Surrogate-model predictions

## P4$_2$/mnm MoO$_2$(101) on top of P6$_3$/mmc MgMoN$_2$(0001)
ML-r2SCAN+rVV10 results
remark: this method failed a lab check: work of separation
work of separation: 2.84 J/m²

## P4/nmm PaAs2(001) on P-3m1 BaMg2Sb2(0001)
ML-r2SCAN+rVV10 results
remark: this method failed a lab check: work of separation
work of separation: 0.91 J/m²

## P63mc MoN(10-10) on P4mm PbTiO3(100)
ML-r2SCAN+rVV10 results
remark: this method failed a lab check: work of separation
work of separation: 2.21 J/m²

## P$\bar{6}$2m Pt$_2$Ge(10$\bar{1}$0) on top of P6$_3$/mmc Zn(0001)
ML-r2SCAN+rVV10 results
work of separation: 2.48 J/m²

## C2/m Ni$_3$Sn$_4$(001) on top of Pm$\bar{3}$m BaSnO$_3$(100)
ML-r2SCAN+rVV10 results
remark: this method failed a lab check: work of separation
work of separation: 1.57 J/m²

## Cmcm YGe$_3$(010) on top of Pm$\bar{3}$m RbHgF$_3$(100)
ML-r2SCAN+rVV10 results
remark: this method failed a lab check: work of separation
work of separation: 4.62 J/m²

## P$\bar{3}$m1 Ni$_2$In$_3$(0001) on top of P2$_1$/m In$_6$S$_7$(001)
ML-r2SCAN+rVV10 results
remark: this method failed a lab check: work of separation
work of separation: 1.11 J/m²

## Cmcm ScGe(111) on top of R$\bar{3}$m SrCN$_2$(01$\bar{1}$2)
ML-r2SCAN+rVV10 results
remark: this method failed a lab check: work of separation
work of separation: 0.76 J/m²

## Pm$\bar{3}$m YPt$_3$(100) on top of P6$_3$/mmc Zr(0001)
ML-r2SCAN+rVV10 results
work of separation: 5.73 J/m²

## Hf(0001) bonded to scheelite-type PbWO$_4$(101)
ML-r2SCAN+rVV10 results
remark: this method failed a lab check: a work of adhesion's change between two substrates
work of separation: 1.74 J/m²

## P4/mbm V$_3$B$_2$(100) on top of Fm$\bar{3}$m CsF(110)
ML-r2SCAN+rVV10 results
remark: this method failed a lab check: work of separation
work of separation: 0.76 J/m²

## P$\bar{6}$m2 WC(10$\bar{1}$1) on top of Pnma TiSi(110)
ML-r2SCAN+rVV10 results
work of separation: 4.04 J/m²

## P$\bar{3}$m1 La$_2$O$_2$S(0001) on top of Pnma YF$_3$(101)
ML-r2SCAN+rVV10 results
work of separation: 0.89 J/m²

## Im$\bar{3}$m Ta(110) on top of P6$_3$/mmc Sr(0001)
ML-r2SCAN+rVV10 results
work of separation: 1.94 J/m²

## P4/mbm Nb$_3$Si$_2$(100) on top of P6$_3$/mmc BN(0001)
ML-r2SCAN+rVV10 results
remark: this method failed a lab check: work of separation
work of separation: 0.78 J/m²

## P6322 BaAl2O4(0001) on Pnma SnS(100)
ML-r2SCAN+rVV10 results
work of separation: 0.58 J/m²